Neural-network predictions for possibly hypothetical materials.

ScSbS3 (space group P21/m) by ML-r2SCAN+rVV10 → ⟨ωph⟩ 200 cm-1
CrAgSrCl6 (space group P4_2nm) by ML-r2SCAN meta-GGA → ⟨ωph⟩ 161 cm-1